README: all listed values are machine-learned estimates of what the stated method would give and should not be cited as calculations or measurements. Some random noise has been added.

Note on Ag(111) deposited over 1.2e15 atoms/cm² of Cl on N-ended ε-Fe2N-type Ta2N(11-21) (remark: not checked against measurements): relaxed work of separation (cost per unit area of detaching the film, with the impurity on the more favourable face) with ML-r2SCAN is about 1.1 J/m2.
Note that the ML-r2SCAN energy of segregation (dopant at the optimal interface site minus dopant in the semiconductor) for interstitial Sc at the boundary between Si(001) and a film of RhSi (FeSi type) (remark: an idealized interface) is about -3.4 eV.
ML-r2SCAN relaxed film-substrate work of separation for the Sb(0001)/wurtzite-type AlN(11-20) junction incorporating 7.5 Cl atoms per square nanometre (remark: not checked against measurements): about 0.26 J/m².
What does ML-HSE06 give for the neutral-interstitial binding energy of an extra S atom between lattice sites attached to the dopant-decorated vacancy Mg3V in Si (Fd-3m)? 5.07 eV.
For an interstitial Na atom added to a vacancy whose nearest neighbours include four Mg in silicon (remark: all defects neutral), the incremental interstitial binding energy expected from ML-HSE06 is 2.10 eV.
ML-HSE06 predicts the interstitial trapping energy for an extra Ni atom between lattice sites attached to a vacancy whose nearest neighbours include three In in germanium (remark: all defects neutral) to be about 1.74 eV.
With the ML-HSE06 functional, the neutral binding energy (referenced to the two isolated neutral defects, positive if pairing is favoured) for one Nb atom in place of a host In atom paired with the H_O substitutional defect at nearest-neighbour distance in In2O3 (Ia-3) works out to -0.04 eV.
Checked the ML-r2SCAN+rVV10 relaxed work of adhesion for a film of TiN(001) on B-type pentoxide-type Nb2O5(111) with 5.0e14 B atoms per square centimetre at the interface (remark: this method failed a lab check: a work of adhesion's change between two substrates) and got 1.5 J/m².
At the ML-HSE06 level, the binding energy (separated minus paired, all defects neutral) for a single C atom replacing N with Y occupying one Si site as its nearest neighbour in orthorhombic Si2N2O is 0.1 eV.
What does ML-HSE06 give for the binding energy (drop in energy from two distant neutral defects to one neutral pair) of rutile GeO2 containing Bi on the O sublattice and the Ti interstitial as nearest neighbours? 0.7 eV.
Going by ML-r2SCAN, the interfacial work of separation (both surfaces relaxed, impurity retained by the one that binds it more strongly) for Al(111) on MgB-ended aluminium diboride-type MgB2(10-14) with Cl impurities at 6.8e14 cm⁻² between them (remark: not checked against measurements) should be 0.0 J/m2.
Applied to the Au(001)/rutile-type IrO2(110) interface with an amount of B equivalent to 0.89 ML (remark: this method has passed no lab check, and failed one on pairs that react), ML-r2SCAN+rVV10 gives the relaxed film-substrate work of separation as about 2.3 J/m2.
In ML-HSE06, the stepwise interstitial binding energy associated with an interstitial Co atom held at a vacancy with four Zn on neighbouring lattice sites in Si (remark: all defects neutral) is 1.84 eV.
Based on ML-r2SCAN, the relaxed interfacial work of separation for a film of Ni(001) on TaN(001) (rock salt structure) with 4.2 atoms of S per square nanometre at the interface (remark: not checked against measurements) is estimated at 1.5 J/m².
In the case of a vacancy whose nearest neighbours include three Si in Ge after capturing an interstitial H atom (remark: all defects neutral), the interstitial-to-cluster binding energy from ML-HSE06 is 1.50 eV.
System: one Ni atom in an interstitial position paired with the Mn interstitial at nearest-neighbour distance in Ge (Fd-3m) (remark: all defects neutral); functional: ML-HSE06; defect-defect binding energy: 1.52 eV.
Using ML-r2SCAN, we find that the interfacial segregation energy (energy at the preferred interface site, taking the semiconductor interior as zero) for Ge substituting for Si located at the Si(110)/Sb (arsenic type) boundary (remark: an idealized interface) is 0.05 eV.
For Li at a site normally held by Si with interstitial Zn as its nearest neighbour in SiGe, the ML-HSE06 complex binding energy (sum of the two neutral formation energies minus that of the neutral pair) is 4.24 eV.
